Machine-learning estimates, not calculations

When a nearest-neighbor N_i–Ba_Hf pair in monoclinic HfO2 is calculated with estimated DFT-HSE06, the association energy (positive if bound) for Ba_Hf (q = -2) + N_i (q = +2) -> (Ba_Hf-N_i) (q = 0) is 1.86 eV.